crystal	functional	remark	result
junction between InGaAs (In fraction 0.4375) and InGaAs (In fraction 0.5) grown on In0.25Ga0.75As(110)	ML-HSE06 with spin–orbit coupling	this method failed a lab check	E_v(In0.4375Ga0.5625As) - E_v(In0.5Ga0.5As) -0.02 eV
junction between GeSn (Sn fraction 0.125) and SiGe (Ge fraction 0.96875) grown on Al0.125Ga0.875Sb(001)	ML-HSE06 with spin–orbit coupling	this method failed a lab check	E_v(Ge0.875Sn0.125) - E_v(Si0.03125Ge0.96875) -0.02 eV
junction between InGaAs (In fraction 0.125) and GaAsSb (Sb fraction 0.125) grown on AlP(001)	ML-HSE06 with spin–orbit coupling	this method failed a lab check	E_v(In0.125Ga0.875As) - E_v(GaAs0.875Sb0.125) -0.18 eV
In0.25Ga0.75As/GaP on GaAs(001)	ML-HSE06 with spin–orbit coupling	this method failed a lab check	E_v(In0.25Ga0.75As) - E_v(GaP) 0.39 eV